# Estimates from a network trained on simulations for real and hypothetical materials (not calculations)

an ML model of a dielectric-dependent hybrid with spin–orbit coupling run on junction between PbTiO₃ and YInO₃, strained to Ba₀.₅Sr₀.₅Sn₀.₂₅Ge₀.₇₅O₃ (001) (remark: this method failed a lab check) finished: hole barrier from PbTiO₃ into YInO₃ = 1.04 eV
an ML model of a dielectric-dependent hybrid with spin–orbit coupling run on junction between CaHfO₃ and SrTiO₃, strained to SrTiO₃ (001) (remark: this method failed a lab check) finished: hole barrier from CaHfO₃ into SrTiO₃ = -0.64 eV
an ML model of a dielectric-dependent hybrid with spin–orbit coupling run on junction between Y₀.₅Bi₀.₅ScO₃ and K₀.₅Ag₀.₅NbO₃, strained to K₀.₅Ag₀.₅NbO₃ (001) (remark: this method failed a lab check) finished: hole barrier from Y₀.₅Bi₀.₅ScO₃ into K₀.₅Ag₀.₅NbO₃ = 0.55 eV
an ML model of a dielectric-dependent hybrid with spin–orbit coupling run on K0.5Na0.5TaO3/Ba0.5Ca0.5TiO3 on SrTiO3(001) (remark: this method failed a lab check) finished: hole barrier from K₀.₅Na₀.₅TaO₃ into Ba₀.₅Ca₀.₅TiO₃ = -0.47 eV
an ML model of a dielectric-dependent hybrid with spin–orbit coupling run on junction between BaTiO₃ and Ca₀.₅Pb₀.₅Zr₀.₅Hf₀.₅O₃, strained to KNbO₃ (001) (remark: this method failed a lab check) finished: hole barrier from BaTiO₃ into Ca₀.₅Pb₀.₅Zr₀.₅Hf₀.₅O₃ = -0.82 eV
an ML model of a dielectric-dependent hybrid with spin–orbit coupling run on junction between BiAl₀.₇₅Sc₀.₂₅O₃ and K₀.₅Ag₀.₅SbO₃, strained to K₀.₅Ag₀.₅SbO₃ (001) (remark: this method failed a lab check) finished: hole barrier from BiAl₀.₇₅Sc₀.₂₅O₃ into K₀.₅Ag₀.₅SbO₃ = 0.28 eV
an ML model of a dielectric-dependent hybrid with spin–orbit coupling run on junction between PbZr₀.₇₅Sn₀.₂₅O₃ and YLuO₃, strained to NdScO₃ (001) (remark: this method failed a lab check) finished: hole barrier from PbZr₀.₇₅Sn₀.₂₅O₃ into YLuO₃ = 0.13 eV
an ML model of a dielectric-dependent hybrid with spin–orbit coupling run on AgTaO3/YScO3 on PbTiO3(001) (remark: this method failed a lab check) finished: hole barrier from AgTaO₃ into YScO₃ = 0.64 eV
an ML model of a dielectric-dependent hybrid with spin–orbit coupling run on junction between β-Al₀.₂₅In₀.₂₅Ga₁.₅O₃ and β-AlIn₀.₂₅Ga₀.₇₅O₃, strained to β-Al₀.₅Ga₁.₅O₃ (001) (remark: this method failed a lab check) finished: hole barrier from β-Al₀.₂₅In₀.₂₅Ga₁.₅O₃ into β-AlIn₀.₂₅Ga₀.₇₅O₃ = 0.16 eV
an ML model of a dielectric-dependent hybrid with spin–orbit coupling run on junction between BaTi₀.₅Ge₀.₅O₃ and Ba₀.₅Pb₀.₅SnO₃, strained to SrSn₀.₅Ti₀.₅O₃ (001) (remark: this method failed a lab check) finished: hole barrier from BaTi₀.₅Ge₀.₅O₃ into Ba₀.₅Pb₀.₅SnO₃ = 0.02 eV
an ML model of a dielectric-dependent hybrid with spin–orbit coupling run on junction between CaSn₀.₅Ti₀.₅O₃ and KTa₀.₅Sb₀.₅O₃, strained to BiAl₀.₇₅Sc₀.₂₅O₃ (001) (remark: this method failed a lab check) finished: hole barrier from CaSn₀.₅Ti₀.₅O₃ into KTa₀.₅Sb₀.₅O₃ = 0.30 eV
an ML model of a dielectric-dependent hybrid with spin–orbit coupling run on junction between β-Al₀.₅Ga₁.₅O₃ and β-Al₁.₅In₀.₅O₃, strained to β-AlGaO₃ (010) (remark: this method failed a lab check) finished: hole barrier from β-Al₀.₅Ga₁.₅O₃ into β-Al₁.₅In₀.₅O₃ = 0.29 eV